Estimates, from a fitted model

# ML-estimated band gap [eV]; ML-estimated formation enthalpy [eV/atom]; ML-estimated room-temperature thermal conductivity [W/(cm K)]; ML-estimated average volume per atom [Å³ per atom]; ML-estimated θ_D [K]
Tl2Hg2CuCl8: 2.59, -0.91, 0.00452, 26.9, 126
beryllium arsenide Be<sub>3</sub>As<sub>2</sub>: 1.33, -0.28, 0.162, 14.31, 495
Gd<sub>2</sub>Se<sub>0.94</sub>S<sub>0.06</sub>O<sub>2</sub>: 3.63, -3.50, 0.0455, 17.89, 339
MnPS<sub>2.97</sub>Se<sub>0.03</sub> (space group C2/m, monoclinic): 2.95, -0.70, 0.054, 20.8, 250
SbTe<sub>3</sub>As: 0.44, -0.08, 0.0091, 30.1, 166
Bi<sub>0.8</sub>La<sub>0.2</sub>SeBr: 1.41, -0.83, 0.00471, 29.6, 149
In0.18Sn0.82S: 1.27, -0.51, 0.0078, 24.4, 215
Ca2MnGe2O7: 3.70, -2.54, 0.0234, 13.75, 369
Sr<sub>2</sub>Ni<sub>0.06</sub>Be<sub>0.94</sub>TeO<sub>6</sub>: 4.08, -2.59, 0.0264, 11.75, 472
samarium manganese palladium oxide Sm<sub>2</sub>MnPdO<sub>6</sub>: 1.19, -2.67, 0.0251, 11.85, 397
Sb0.71Bi0.29SeI: 1.46, -0.30, 0.0064, 31.5, 135
Sr1.99Ca0.01NiWO6: 3.18, -2.62, 0.0297, 12.22, 420
AsH<sub>4</sub>NF<sub>6</sub>: 6.22, -1.45, 0.0098, 10.96, 236
aluminum lanthanum sulfide AlLa<sub>3</sub>S<sub>6</sub>: 2.84, -2.21, 0.0141, 24.0, 289
holmium ytterbium oxide HoYbO<sub>3</sub>: 4.44, -3.86, 0.0368, 13.52, 400
AlOBr: 6.38, -2.54, 0.056, 18.42, 321